Machine-learning estimates, not calculations

KCl (001)–CuPd (110) interface by ML-predicted r2SCAN+rVV10 (remark: this method failed a lab check: a work of adhesion's change between two substrates) -> work of separation W_sep 0.5 J m⁻²
P4/mbm Mo3B2(110) on Pm-3m NdHg(110) by ML-predicted r2SCAN+rVV10 -> work of separation W_sep 3.2 J m⁻²
L12 TmIn₃ (110) on top of hexagonal Nb₅N₆ (0001) by ML-predicted r2SCAN+rVV10 -> work of separation W_sep 2.4 J m⁻²
Pm-3m Fe4N(111) on F-43m BN(111)A by ML-predicted r2SCAN+rVV10 (remark: this method failed a lab check: work of separation) -> work of separation W_sep 5 J m⁻²
hexagonal K₃P (0001) on top of cubic Ca₃SnO (110) by ML-predicted r2SCAN+rVV10 -> work of separation W_sep 0.7 J m⁻²
hexagonal Zr₅Ge₃ (0001) on top of hexagonal PbI₂ (0001) by ML-predicted r2SCAN+rVV10 (remark: this method failed a lab check: work of separation) -> work of separation W_sep 1.5 J m⁻²
orthorhombic AuSn₄ (001) on top of rhombohedral Bi (011̄2) by ML-predicted r2SCAN+rVV10 -> work of separation W_sep 0.7 J m⁻²
Cmc21 Si2N2O(100) on P-3m1 SrMg2Bi2(0001) by ML-predicted r2SCAN+rVV10 -> work of separation W_sep 1.8 J m⁻²
I4/mcm Mo2B(001) on I41/amd TiO2(112) by ML-predicted r2SCAN+rVV10 (remark: this method failed a lab check: work of separation) -> work of separation W_sep 2.4 J m⁻²
cubic K₂SiF₆ (110) on top of tetragonal AlGaAs₂ (100) [zincblende (110)] by ML-predicted r2SCAN+rVV10 -> work of separation W_sep 0.5 J m⁻²
γ-Ni (110) on top of tetragonal BaMoO₄ (101) by ML-predicted r2SCAN+rVV10 (remark: this method failed a lab check: work of separation) -> work of separation W_sep 0.9 J m⁻²
tetragonal MnGa (001) on top of TiAl3-type NbGa₃ (101) by ML-predicted r2SCAN+rVV10 -> work of separation W_sep 3.4 J m⁻²
I4/mcm Ta2B(101) on Cmcm ZrGe2(001) by ML-predicted r2SCAN+rVV10 -> work of separation W_sep 3.4 J m⁻²
tetragonal Hf₂Ge (101) on top of hexagonal Mg (0001) by ML-predicted r2SCAN+rVV10 -> work of separation W_sep 1.8 J m⁻²
tetragonal TaRu (110) on top of orthorhombic P (010) by ML-predicted r2SCAN+rVV10 (remark: this method failed a lab check: work of separation) -> work of separation W_sep 2.7 J m⁻²
cubic perovskite RbCaF₃ (100) on top of hexagonal BeO (101̄0) by ML-predicted r2SCAN+rVV10 -> work of separation W_sep 1.3 J m⁻²